Calculated results with some random noise added

- Al2O3, Sn interstitial in the +4 charge state, θ-phase: approximate HSE06 (remark: r2SCAN's barrier changed by +0.51 eV from the smaller supercell to the larger, so it may not be converged in the cell's size; In r2SCAN a form with the displaced host atom further from the guest, or the host further rearranged, lies up to 0.4 eV below the lowest compact form; The r2SCAN search in 100 sites also met a path whose top is at only about 1.6 eV) diffusion barrier (along [0 0 1]) 2.29 eV
- monoclinic HfO2 (space group P21/c), F atom at an interstitial site beside Sc substituting for Hf: approximate HSE06 (remark: Sc_Hf–F_i(0) can rearrange into a lower defect; the host may rearrange around Sc_Hf–F_i(0); Sc_Hf–F_i can rearrange into a lower defect; the host may rearrange around F_i(0); F_i can rearrange into a lower defect) neutral-state association energy 0.73 eV
- SrTiO3 (space group I4/mcm), migration of interstitial nitrogen, tetragonal, charge +3: approximate r2SCAN migration barrier (within the (0 0 1) plane) 0.55 eV
- silicon, Bi on Si's site: approximate HSE06 thermodynamic +1/0 level above the valence band 0.74 eV
- CaF2 (space group Fm-3m), vacancy-assisted Cd on Ca sites (with V_Ca), q = -2, fluorite-type: approximate r2SCAN long-range migration barrier (in all three dimensions) 1.63 eV
- monoclinic Ga2O3, substitutional lithium on the gallium sublattice beside carbon replacing an oxygen atom: approximate HSE06 (remark: C_O–Li_Ga(-1) has rearranged away from the named sites; C_O–Li_Ga(-2) has rearranged away from the named sites) transition level above valence band (-1/-2) 3.64 eV
- 4H-SiC (space group P6₃mc), defect pair of a vanadium-on-Si substitution and a P-on-C substitution: approximate DFT-HSE06 transition level above valence band (+1/0) 1.6 eV
- zinc-blende InP, nearest-neighbor pair of a carbon atom occupying a phosphorus site and carbon replacing a phosphorus atom: approximate HSE06 thermodynamic charge transition level (+2/-2) from the valence band 0.42 eV
- hafnon (HfSiO4), P on Si's site next to a vacancy of Si: approximate HSE06 (remark: P_Si–v_Si can rearrange into a lower defect; v_Si can rearrange into a lower defect) binding energy (attraction positive) for P_Si(+1) + v_Si(-1) → P_Si–v_Si(0) -0.1 eV
- zircon-type ZrSiO4 (space group I4_1/amd), vanadium diffusing interstitially, doubly positive, unpaired electrons: 3: approximate HSE06 migration energy (Em) parallel to [0 0 1] 0.96 eV
- zinc-blende BAs, substitutional Si on the B sublattice paired with a H interstitial: approximate HSE06 binding energy at E_F = mid-gap 1.25 eV
- monoclinic ZrO2, Ge_Zr-O_i complex: approximate HSE06 transition level above valence band (+2/+1) 0.94 eV
- bixbyite In2O3 (space group Ia-3), complex of Al on the In site and a N_O substitution: approximate HSE06 complex binding energy for total charge +2 0.64 eV
- Ru, Ti(Ru) diffusing via V(Ru), hcp: approximate r2SCAN kinetic barrier to long-range diffusion (in all three dimensions) 2.32 eV
- beta-Si3N4 (space group P63/m), complex of substitutional C on the Si sublattice and a vacancy on the N site: approximate HSE06 (remark: C_Si–v_N(-3) can rearrange into a lower defect; C_Si–v_N can rearrange into a lower defect) transition level above valence band (-2/-3) 5.01 eV
- SnO2, La on interstitial sites in charge state +3, rutile: approximate HSE06 (remark: The lowest form's or the saddle's largest moves, in the smaller cell and then in HSE06, add up to over 0.8 Å, so HSE06's value is less sure) activation energy for migration (in all three dimensions) 1.85 eV
- wurtzite AlN, Ca on Al's site next to S on N's site: approximate HSE06 binding energy (positive if they attract) (between neutral defects) 4.59 eV
- h-BN (space group P63/mmc), complex of C occupying one B site and one N atom in place of a host B atom at nearest-neighbour separation: approximate HSE06 binding energy associated with C_B(+1) + N_B(+1) → C_B–N_B(+2) -1.4 eV
- In0.5Ga0.5As, with In and Ga in alternate (001) planes (the real alloy is mostly random), interstitial Ca atoms carrying total charge +2: approximate r2SCAN migration barrier (within the (0 0 1) plane) 1.33 eV
- Hf0.5Zr0.5O2 in hafnia's polar orthorhombic form, with Hf and Zr in alternate (001) planes, C interstitial carrying total charge -2: approximate r2SCAN activation energy for migration (along [1 0 0]) 0.86 eV
- hexagonal La2O3, carbon substituting for lanthanum: approximate HSE06 (remark: a lower state of C_La(+2) may be missing; C_La can rearrange into a lower defect; the host may rearrange around C_La(+3)) transition level above valence band (+3/+2) 0.2 eV
- rock-salt MgO, interstitially diffusing H in the +1 charge state: approximate HSE06 energy barrier for diffusion (excluding formation) (in all three dimensions) 0.44 eV
- α-GaN, Cd substituting for Ga and a single Be interstitial on neighbouring sites: approximate HSE06 neutral-state association energy 3.75 eV
- α-quartz SiO2, S_O-O_i pair: approximate HSE06 (remark: S_O–O_i(+2) has rearranged away from the named sites; the host may rearrange around S_O–O_i(+2)) +2/+1 thermodynamic level (from VBM) 1.12 eV
- SiGe, ordered as zinc blende (the real alloy is random), interstitially diffusing Sn carrying total charge 0: approximate HSE06 migration barrier (in all three dimensions) 1.06 eV
- ZnO, interstitial S atoms, q = +2, wurtzite: approximate r2SCAN rate-limiting migration barrier (within the (0 0 1) plane) 0.89 eV
- Sc2O3 (space group Ia-3), S(i) in charge state +2, bixbyite: approximate r2SCAN long-range migration barrier (in all three dimensions) 1.25 eV
- BeO, S_O–V_O complex with charge +2, wurtzite: approximate r2SCAN rate-limiting migration barrier (within the (0 0 1) plane) 2.42 eV
- cubic CdTe, Cd monovacancy and the Ga-on-Cd substitution on neighbouring sites: approximate HSE06 binding energy (positive if they attract) (Fermi level at the valence band's top) 0.11 eV
- InGaZnO4 (space group P2/m), +1 state of K in interstitial configuration, ordered crystalline: approximate r2SCAN (remark: r2SCAN's barrier changed by -0.36 eV from the smaller supercell to the larger, so it may not be converged in the cell's size; In r2SCAN a form with the displaced host atom further from the guest, or the host further rearranged, lies up to 0.2 eV below the lowest compact form) migration energy (along [0 1 0]) 1.65 eV
- rhombohedral LaAlO3, Si on Al's site next to Sr on La's site: approximate HSE06 binding energy for Si_Al(+1) + Sr_La(-1) → Si_Al–Sr_La(0) 0.32 eV
- Ir (space group Fm-3m), interstitially diffusing F, fcc: approximate r2SCAN hopping barrier for long-range diffusion (in all three dimensions) 1.89 eV